Approximate values from a learned model (not calculations):

Task: estimate the ML-r²SCAN result for triclinic Ca6 O4 Pd3 Rh4 Ru1 Sr2 (space group #2).
Answer: unscreened intraband plasma energy 2.66 eV

Task: estimate the ML-r²SCAN result for tetragonal Ac2 B15 Ge2 Ni1 Sc1 (space group #107).
Answer: transverse acoustic velocity 4.44 km s⁻¹

Task: estimate the ML-r²SCAN+rVV10 result for orthorhombic Ni1 S4 Se1 V2 (space group #25).
Answer: interband contribution to ε2 at 2 eV 12.4

Q: What does ML-r²SCAN give for orthorhombic Co1 Ge7 Sr2 Y14 (space group #71)?
A: The modulus of the electron spin polarization P(EF) is 7.2 %.